Rough figures, taken from calculations and perturbed at random

Within approximate HSE06, C on O's site next to Ta on Hf's site in HfZrO4 (Pc) (an ordered alloy) (remark: the host may rearrange around C_O–Ta_Hf(+7); C_O–Ta_Hf(+7) may not be converged) is found to have a (7+/3+) level relative to the valence band maximum of 2.87 eV.
Within approximate HSE06, interstitial C next to interstitial C in 4H-SiC (P63mc) is found to have a (2+/1+) level relative to the valence band maximum of 0.2 eV.
Ba on Hf's site next to Mg on Hf's site in monoclinic HfO2 (P21/c) was studied in approximate HSE06 (remark: the host may rearrange around Ba_Hf–Mg_Hf(0); the host may rearrange around Ba_Hf–Mg_Hf(-2)), where its (0/2-) level relative to the valence band maximum equals 1.25 eV.